Surrogate-model predictions

Calculations on a defect pair of an interstitial lithium atom and substitutional arsenic on the oxygen site (Li<sub>i</sub>–As<sub>O</sub>) in m-hafnium oxide with ML-hybrid DFT (HSE06) (remark: shallow levels aren't counted) yield a (+8/+6) thermodynamic transition level above the valence band edge of 0.77 eV.
With surrogate hybrid DFT (HSE06), we obtain for a vacancy of Al next to a vacancy of Al in wurtzite AlN in P63mc (remark: shallow levels aren't counted) a (-4/-5) thermodynamic transition level above the valence band edge of 3.67 eV.